Neural-network predictions for possibly hypothetical materials.

We ran ML-r²SCAN on In₃Al₈SbP₁₂ (P1, #1) and found that its static dielectric constant is 12.3.
We ran ML-r2SCAN+rVV10 on ordered BeSe₀.₂₅S₀.₇₅ (I4̄2m, #121) and found that its bulk modulus is 95 GPa.
When the (112) Ti₂N₂S surface (Cm, #8) is calculated with ML-r²SCAN, the ionization potential is 5.94 eV.
We ran ML-r2SCAN+rVV10 on amorphous Al44Mg43Ga13 oxide (remark: a learned potential made the glass) and found that its density is 3.32 g/cm³.
We ran ML-r²SCAN on a dilute solid solution of silver in Mn (P6₃/mmc, #194) and found that its heat of solution from its element is 0.45 eV.
We ran ML-r²SCAN on one fluorine and one oxygen atom with their lattice sites swapped in LuOF (P4/nmm, #129) (charge: 0) and found that its energy to exchange two nearby atoms is 0.38 eV.
When an Y_{Ta} center in BaTa₆O₁₆ (Amm2, #38) is calculated with an ML model of the study of a defect (r2SCAN, against HSE06's band edges) (remark: further charges may be stable), the defect's formation energy in mid-gap, under the growth that favours it is 1.63 eV.
When CdS/In₀.₁₈₇₅Ga₀.₈₁₂₅As₀.₁₈₇₅Sb₀.₈₁₂₅ (substrate: InP(001)) is calculated with ML-HSE06 + spin-orbit coupling (remark: this method failed a lab check), the hole barrier from the first layer into the second is -2.08 eV.
When YMgMnGa₅ (P4₂/nmc, #137) is calculated with ML-r²SCAN, the shear modulus is 40.6 GPa.
We ran ML-HSE06 on Y₂MgRhO₆ (P1̄, #2) and found that its electronic permittivity is 4.99.
We ran ML-r²SCAN on Rb₄B₆Sb₁₁ (F23, #196) (temperature: 300) and found that its mean lattice thermal conductivity with one isotope of each element at 300 K by the Boltzmann equation in r2SCAN is 0.250 W/(m K).
We ran ML-r²SCAN on Au₂CuIn (Pmmn, #59) and found that its formation energy is -0.12 eV/atom.
When a R3̄m Sb(0001)/P2₁/c La₂SiO₅(010) Schottky contact is calculated with ML-r2SCAN+rVV10 with HSE06 band edges (remark: this method failed a lab check), the electron barrier is 3.20 eV.
We ran an ML model of the study of adsorption in HSE06+D4 (starting from r2SCAN's structures) on the (010) LaMnC₂ surface (Cc, #9) and found that its adsorption energy of OH by HSE06+D4 is -1.97 eV.
We ran ML-r2SCAN with HSE06 band edges on a Ti_{Ge} center in HfGe₂Mo₂O₁₁ (C2/m, #12) (remark: further charges may be stable) and found that its transition level above valence band (0/-1) is 2.40 eV.
When a V_{P} center in MgGa₂GeP₄ (I4̄, #82) is calculated with ML-HSE06 (remark: further charges may be stable), the transition level above valence band (+1/0) is 0.80 eV.